Estimates, from a fitted model

Columns: ML-estimated formation energy [eV per atom]; ML-estimated shear modulus μ [GPa]
Ga₂Ag = -0.04 21.6
RbY(SeO₃)Br₂ = -2.11 10.3
germanium antimonide = -0.02 23.7
Na₄Ir₂O₅ = -1.37 40.1
Y₂CrSn₂Pt₄ = -0.85 44.3
K₂WBr₆ = -1.27 6.6
MgLi₂Cl₄ = -2.16 15.7
Pb₁₅SeO₁₇ = -1.13 15.9
BrGd₃O₄ = -3.60 42.9
KSi₂ClO₇ = -1.79 19.7
Be₃Ta = -0.23 137
SrH₂O₂ = -2.01 19.6
TlFeO₂ = -1.31 24.6
copper stannate = -1.44 51
Sn₂HgS₅ = -0.43 18.2
SrCeH4 = -0.69 29.6
TaCoSbO₆ = -2.15 94
SrHg₂Cl₆ = -1.45 8.9
K₃NdCr₃S₁₂ (C2/c) = -1.06 12.0
CaTaP₂ = -1.22 68
Na₄Er₃F₁₃ = -3.88 31.3
LaCuS₀.₁Se₀.₉O = -2.23 37.7
CsLi₉Zn₄Sb₃P₃ = -0.62 27.2
H₄GeO₄ (P-1) = -1.35 18.0
K₆TbMn₃Br₃Cl₁₈ = -1.74 7.3
Fe₁.₆Bi₀.₄S₃O₁₉.₇₅H₁₅.₅ = -1.26 16.0
Fe2P8O17 = -2.07 29.5
NaNdS₆ = -1.11 18.0
AlAu₃I₃Br₉ = -0.42 5.3
SrBi₄ = -0.40 11.8
F2Si = -2.71 8.8
AsIr = -0.33 76